ML-r2SCAN+rVV10 with HSE06 band edges gives a substitutional palladium impurity at the indium site in AsIn₂GaS₆ (P2₁/m, no. 11) (remark: further charges may be stable) a trap level Et − Ev (0/−1) of 1.1 eV.
ML-r2SCAN+rVV10 gives the (100) surface plane of SrPb₂I₆ (C2/m, no. 12) a specific surface energy of 0.2 J/m².